Surrogate-model predictions

cubic PrB6(111)/hexagonal perovskite Ba5Nb4O15(0001) stack by surrogate r2SCAN+rVV10 (remark: this method failed a lab check: work of separation) => work of interfacial separation 0.95 J m-2
hexagonal Co(10-11)/orthorhombic Te2SO7(010) stack by surrogate r2SCAN+rVV10 (remark: this method failed a lab check: work of separation) => work of interfacial separation 0.5 J m-2
Fd-3m LuIr2(111) on Fd-3m YPt2(111) by surrogate r2SCAN+rVV10 => work of interfacial separation 5.1 J m-2
tetragonal SrMoO4(101)/orthorhombic AlInN2(010) [wurtzite (10-10)] stack by surrogate r2SCAN+rVV10 => work of interfacial separation 0.88 J m-2